## NiGa2O4 in P2_1/m, no. 11
ML-DFT (r2SCAN) results
ε_s: 12

## In2Se5 in I4/m, no. 87
ML-r²SCAN and r²SCAN+rVV10 results
ε_s: 24

## KLiSO4 in P2_1/c, no. 14
ML-DFT (r2SCAN) results
ε_s: 5.6

## Rb2SnF6 in Fm-3m
ML-DFT (r2SCAN) results
ε_s: 5.1

## FrNa2SbS4 in P2, no. 3
ML-r²SCAN and r²SCAN+rVV10 results
ε_s: 8

## CsRbPdH2 in R3m, no. 160
ML-DFT (r2SCAN) results
ε_s: 8

## RhBO3 in R-3c, no. 167
ML-r²SCAN0 results
ε_s: 8

## Na6LiAgSe4O12 in Pc, no. 7
ML-DFT (r2SCAN) results
ε_s: 8

## KF2 in Pbca, no. 61
ML-r²SCAN and HSE06 results
ε_s: 6.0

## YFeIn2O6 in R3, no. 146
ML-DFT (r2SCAN) results
ε_s: 16

## CaZrGeO5 in C2/c
ML-DFT (r2SCAN) results
ε_s: 25

## PrTm3O6 in P2_1/m, no. 11
ML-DFT (r2SCAN) results
ε_s: 17

## Gd3HoO6 in Cmc21
ML-r²SCAN+U and HSE06 results
ε_s: 16

## K2ZnHf2O6 in P-3, no. 147
ML-DFT (r2SCAN) results
ε_s: 13

## Ba(OH)2·H2O in Pmc21
ML-r²SCAN and r²SCAN+rVV10 results
ε_s: 8

## Cd3BeSe4 in R3, no. 146
ML-HSEsol results
ε_s: 9

## BiMgSnO4 in P-1
ML-DFT (r2SCAN) results
ε_s: 20

## Zr3O4Te2 in I4/mmm
ML-r²SCAN, with HSE06's ε∞ results
ε_s: 21

## MgNi2F6 in P-31m, no. 162
ML-r²SCAN+U and HSE06 results
ε_s: 5.2

## Ra2Sr2P2O in I4/mmm, no. 139
ML-r²SCAN and r²SCAN+rVV10 results
ε_s: 28

## Na2PbF4 in P2_1/c, no. 14
ML-DFT (r2SCAN) results
ε_s: 10

## Ba4Fe2Co2Te2O15 in Cc, no. 9
ML-r²SCAN, with HSE06's ε∞ results
ε_s: 17

## KY3O7 in C2/m, no. 12
ML-r²SCAN, with HSE06's ε∞ results
ε_s: 11

## Sc3PO7 in C222_1, no. 20
ML-DFT (PBEsol) results
ε_s: 20